Machine-learning estimates for known or invented materials (not calculations)

Hg(OH)Br (Pnma)
functional: ML-r2SCAN meta-GGA
equivalent Debye temperature for the first phonon frequency moment: 1031 K

La2Na2O2SeTe (P4mm)
functional: ML-r2SCAN meta-GGA
maximum polar-mode LO frequency ωLO: 493 cm^-1

CaHfO6Te (P-31c)
functional: ML-r2SCAN shifted to the HSE06 gap
ordinary refractive index at 589 nm: 1.91

NaO15Sr8Ta3 (P3221)
functional: ML-HSE06 hybrid DFT
electronic zero-frequency reflectivity R(0): 0.103

O7Re2Tm2 (Fd-3m), T/K = 300
functional: ML-r2SCAN meta-GGA
κ_lat (grain size 100 nm): 2.32 W/(m K)

FePS2Se2 (I4/m), T/K = 300
functional: ML-r2SCAN+rVV10
ρc_v: 1.50 MJ/(m³ K)

InO6Sr2Ta (C2/m), (001) slab
functional: ML-r2SCAN meta-GGA
predicted surface band gap: 2.68 eV

Li4Na8Np3O15 (Pbam)
functional: ML-r2SCAN+U and HSE06
band center of the strongest IR absorption: 511 cm^-1

CoCs2O4Sn (I-4)
functional: ML-r2SCAN meta-GGA
mean-field ordering temperature: 15.5 K

AlNaO3Rb2 (C2/m)
functional: ML-HSE06 hybrid DFT
predicted minimum direct band gap: 4.59 eV

Li6O8TaV (P-4m2)
functional: ML-r2SCAN+rVV10
m*_DOS (electrons): 7.8 m0

PRu2Sn (Pmmn)
functional: ML-r2SCAN meta-GGA
DFT+SOC formation energy: -0.40 eV per atom

MnRhRuZn (F-43m)
functional: ML-r2SCAN meta-GGA
net spin moment: 0.000 μ_B/atom

IrY3Zr2 (Cmmm)
functional: ML-r2SCAN meta-GGA
Fermi-level density of states g(EF) in the presence of SOC: 0.99 per eV per atom

CaO8WZr2 (I-42m), T/K = 300
functional: ML-r2SCAN meta-GGA
Cv-weighted anharmonic phonon linewidth as % of frequency: 4.95

Na2Ge2Cl3F5 (P21)
functional: ML-r2SCAN+rVV10
predicted minimum direct band gap: 4.52 eV

Co3Ir (Pmmn)
functional: ML-r2SCAN meta-GGA
TD: 392 K

YBa11Ti9V3N24 (Cmm2)
functional: ML-r2SCAN meta-GGA
density: 5.30 g/cm^3

ScAu2As2 (P21/m)
functional: ML-r2SCAN+rVV10
reflectance at 650 nm: 51.0 %

AlBaCaInPd2 (P-3m1)
functional: ML-r2SCAN meta-GGA
C13: 31 GPa

AuInS4Sn2 (I-42m)
functional: ML-r2SCAN meta-GGA
me* (∥ ab): 0.39 m0

Mn3Sc2W (C2/m)
functional: ML-r2SCAN meta-GGA
site magnetic moment (max.): 3.39 Bohr magnetons

AcKNb2O7 (P4/mmm)
functional: ML-r2SCAN shifted to the HSE06 gap
refractive index at a wavelength of 589 nm: 2.06

CuRhZr2 (P21/m)
functional: ML-r2SCAN meta-GGA
C13: 114 GPa

Al2Ni3P4Pd (P-4m2)
functional: ML-r2SCAN meta-GGA
ρ·λ: 17.9 ×10⁻¹⁶ Ω m²

Co6MoTi (Pmm2)
functional: ML-r2SCAN meta-GGA
imaginary dielectric function ε2 (interband only) at 1.5 eV: 44.7

ZnBeZrO4 (I-4)
functional: ML-r2SCAN meta-GGA
atomic volume: 11.2 Å3/atom

Hf4Ru3Pd (I4/mmm)
functional: ML-r2SCAN meta-GGA
dip position in the reflection spectrum: 450 nm

orthorhombic PdSi(011)/tetragonal ZnF2(101) contact
functional: ML-r2SCAN+rVV10 with HSE06 band edges
remark: this method failed a lab check
hole injection barrier: 4.69 eV

As2O8TiZn (Cmmm)
functional: ML-r2SCAN shifted to the HSE06 gap
n∞: 2.12

PdSi3As4 (I-42m)
functional: ML-r2SCAN meta-GGA
valence-band Fröhlich constant: 0.079

Pd3Ta (Cmcm)
functional: ML-r2SCAN meta-GGA
Young's modulus E: 221 GPa